{"formula": "a-(Al₂O₃)₀.₅₂₁(Y₂O₃)₀.₁₈₈(SiO₂)₀.₂₀₅(TiO₂)₀.₀₈₅", "xc": "ML-HSE06", "remark": "a learned potential made the glass", "predicted bandgap energy with band tails included [eV]": 4.8}
{"formula": "ML indium monoselenide/chromium(110) interface", "xc": "ML-r2SCAN+rVV10 with HSE06 band edges", "remark": "this method failed a lab check", "n-type Schottky barrier height [eV]": 0.9}
{"formula": "NiGa₂(AsO₄)₂(OH)₂", "sg": "P1̄, triclinic", "xc": "ML-r2SCAN+U", "formation energy [eV atom⁻¹]": -1.6}
{"formula": "cubic SrTl(110)/wurtz-stannite copper zinc silicon sulfide (010) contact", "xc": "ML-r2SCAN+rVV10 with HSE06 band edges", "remark": "this method failed a lab check", "n-type Schottky barrier height [eV]": 0.8}